Provenance: each value below was estimated by a machine-learned model emulating the named method, and none was calculated or measured. Some random noise has been added.

Question: For the PtGe2 (CaCl2 type)/Ge(001) heterointerface hosting interstitial Ni (remark: an idealized interface), what is the segregation energy (best interface site versus semiconductor bulk, negative values favour pile-up) in estimated r2SCAN? Answer: -1.9 eV.
For an interstitial vanadium atom where Ti3Pt5 (relaxed from COD 1522192) meets Si(111) (remark: an idealized interface), the estimated r2SCAN bulk-to-interface segregation energy is -2.0 eV.
For Bi substituting for Si at the interface of Si(110) with an overlayer of Ag (fcc) (remark: an idealized interface), the estimated r2SCAN segregation energy (minimum dopant energy over interface sites minus its energy within the semiconductor) is about -1.33 eV.
Note that the estimated r2SCAN interfacial segregation energy (energy at the preferred interface site, taking the semiconductor interior as zero) for Mg occupying one Ge site where Er3Si5 meets Ge(110) (remark: an idealized interface) is about -1.87 eV.
The dopant segregation energy (best interface site relative to the semiconductor interior, negative if the interface is preferred) that estimated r2SCAN assigns to a single Cr interstitial placed at the HfGe-on-Si(111) interface (remark: an idealized interface) is -3.1 eV.
Evaluating the dopant segregation energy (positive if the dopant prefers the semiconductor interior to every interface site) for substitutional As sitting between the Ti3Cu4 film and the Si(001) surface (remark: an idealized interface) with estimated r2SCAN gives -1.1 eV.
For a system consisting of one Cr atom in an interstitial position at the boundary between Ge(001) and a film of YPb3 (remark: an idealized interface), the estimated r2SCAN dopant segregation energy (positive if the dopant prefers the semiconductor interior to every interface site) is -3.0 eV.
Using estimated r2SCAN, we find that the segregation energy (minimum dopant energy over interface sites minus its energy within the semiconductor) for an extra Al atom between lattice sites located at the Ge(001)/Ru boundary (remark: an idealized interface) is -2.27 eV.
